| compound | symmetry | functional | Abbe number |
|---|---|---|---|
| Lu3Na2O6Rb | P-1, No. 2 | ML-r2SCAN shifted to the HSE06 gap | 45 |
| C8H8N4O2 | P-1, No. 2 | ML-r2SCAN+rVV10 shifted to the HSE06 gap | 16 |
| Cs2Ga2O10Ti3 | I4/mmm, No. 139 | ML-r2SCAN shifted to the HSE06 gap | 31 |
| CoGeNpO6 | P-31c | ML-r2SCAN+U shifted to the HSE06 gap | 12 |
| As2CaGa2O7 | R32, No. 155 | ML-r2SCAN shifted to the HSE06 gap | 35 |
| CaH13C17Se2SO6 | R3, No. 146 | ML-r2SCAN+rVV10 shifted to the HSE06 gap | 11 |
| AlClO | Pmmn, No. 59 | ML-r2SCAN+rVV10 shifted to the HSE06 gap | 65 |
| Na5IO6 | C2/m | ML-r2SCAN shifted to the HSE06 gap | 37 |